Rough figures, taken from calculations and perturbed at random

Q: What does approximate HSE06 give for Li at an Al site next to interstitial H in wurtzite AlN (space group P63mc)?
A: The transition level below conduction band (-1/-3) is 0.42 eV.